By comparison, the ML-estimated band gap of the copper scandium chromium oxide CuSc0.03Cr0.97O2 is 3.46 electron-volts.
CdYGaO4 -> ML-estimated volume per atom: 13.5 Å³ per atom
The ML-estimated bulk modulus of HCl3O8 is of order 19.5 GPa.
The ML-estimated bulk modulus characteristic of C0.8Si0.2 (P63/mmc) is 51 GPa.
Exercise 4. Use the fact that the ML-estimated bandgap of the thallium lead bismuth telluride Tl4Pb0.25Bi0.75Te3 is 0.31 eV.
the tantalum silver oxide TaAg2O is associated with an ML-estimated electrical resistivity of 9 μΩ·cm.
Likewise, the lanthanum strontium nitride La0.99Sr0.01N0.94 possesses an ML-estimated Young modulus of 174 GPa.
Recall: the ML-estimated energy gap of CsYS2 is 4.05 eV.
At room temperature, Sc3V9Ag2IrO30 has an ML-estimated bulk modulus of 56 gigapascals.
The ML-estimated band gap characteristic of K5Na6(YO2)11 is 5.73 eV.
Example 2.3. GaAs0.31Sb0.69 has an ML-estimated forbidden gap of 0.61 eV.
Datasheet — the zirconium yttrium oxide Zr0.9Y0.1O1.91
ML-estimated formation energy ........ -3.79 eV/atom